# Values estimated by a neural network for materials that may not exist (not simulated directly)

glassy As<sub>14</sub>Ge<sub>10</sub>Se<sub>76</sub> by ML-r2SCAN with HSE06's shift (remark: a learned potential made the glass; this method failed a lab check) => predicted Tauc optical gap 1.65 eV
glassy As<sub>35</sub>Sr<sub>22</sub>Te<sub>43</sub> by ML-r2SCAN with HSE06's shift (remark: a learned potential made the glass; this method failed a lab check) => predicted Tauc optical gap 1.15 eV
amorphous Zn57Al35Ta8 oxide by ML-r2SCAN with HSE06's shift (remark: a learned potential made the glass; this method failed a lab check) => predicted Tauc optical gap 3.68 eV
glassy Si<sub>0.56</sub>Na<sub>0.23</sub>Zr<sub>0.13</sub>Ti<sub>0.08</sub>O<sub>1.655</sub> by ML-r2SCAN with HSE06's shift (remark: a learned potential made the glass; this method failed a lab check) => predicted Tauc optical gap 4.84 eV